Ba<sub>3</sub>Ra<sub>3</sub>Si<sub>2</sub>O<sub>10</sub> (space group Fddd, orthorhombic) by ML-DFT (r2SCAN) → mean linear thermal expansion at 300 K 14.0 ppm/K
Co<sub>9</sub>Ge<sub>62</sub>N<sub>29</sub> glass (at.%) by ML-DFT (r2SCAN) (remark: a learned potential made the glass; the modulus is about 15% above a fully relaxed glass's) → Young's modulus 89 GPa
ordered CuTe<sub>0.5</sub>SeS<sub>0.5</sub> (space group Cmc2<sub>1</sub>, orthorhombic) by ML-r2SCAN+rVV10 → shear modulus 17.9 GPa
Hg<sub>0.375</sub>Cd<sub>0.625</sub>S/Al<sub>0.6875</sub>Ga<sub>0.3125</sub>As (substrate: MgSe<sub>0.875</sub>Te<sub>0.125</sub>(001)) by ML-HSE06 with spin–orbit coupling (remark: this method failed a lab check) → hole barrier from the first layer into the second -0.82 eV
1L-PtS<sub>2</sub>/Sb(0001) interface by ML-r2SCAN+rVV10 → unrelaxed work of separation 0.26 J/m²
NaCdVO<sub>4</sub> (space group Cmcm, orthorhombic), (010)-oriented surface by ML-DFT (r2SCAN) → surface energy 0.63 J/m²
Rb<sub>4</sub>AuS (space group R-3m, rhombohedral), (10-11)-oriented surface by ML-RPBE → adsorption energy of OH by RPBE -0.85 eV
monolayer ZrS2 on HfSiS by ML-r2SCAN+rVV10 → unrelaxed work of separation 0.27 J/m²
NbVCr (space group Imma) by ML-DFT (r2SCAN) → plasma frequency 3.88 eV
La<sub>2</sub>S<sub>3</sub>O<sub>12</sub> (space group P2<sub>1</sub>3, cubic) by ML-DFT (r2SCAN) → bulk modulus 49.0 GPa
In<sub>2</sub>Ge<sub>2</sub>O<sub>7</sub>(010) on ZrOS(110) by ML-r2SCAN+rVV10 with HSE06 band edges → valence offset (film less substrate) -1.90 eV
Sc6GaNiTe2Rh2 (space group Amm2) by ML-DFT (r2SCAN) → plasma frequency 2.70 eV
Ga<sub>5</sub>Se (space group P4/mmm, tetragonal) by ML-DFT (r2SCAN) → shear modulus 15.1 GPa
Si<sub>0.69</sub>Al<sub>0.16</sub>Y<sub>0.15</sub>O<sub>1.48</sub>N<sub>0.24</sub> glass by ML-DFT (r2SCAN) (remark: a learned potential made the glass) → formation energy -2.77 eV/atom
glassy Fe<sub>69</sub>Ni<sub>11</sub>P<sub>20</sub> (at.%) by ML-DFT (r2SCAN) (remark: a learned potential made the glass; the modulus is about 15% above a fully relaxed glass's) → Young's modulus 144 GPa
Tl(0001)/ZrSiO<sub>4</sub>(100) by ML-r2SCAN+rVV10 with HSE06 band edges → electron barrier 1.52 eV